Calculated results with some random noise added

approximate HSE06 run on monoclinic ZrO2, vacancy of Zr next to interstitial H (remark: the host may rearrange around v_Zr–H_i(0)) finished: ε(0/-3) measured down from the conduction band edge = 3.29 eV
approximate HSE06 run on B1 MgO, Al_Mg-F_O complex finished: +2/0 level below the conduction band minimum = 0.24 eV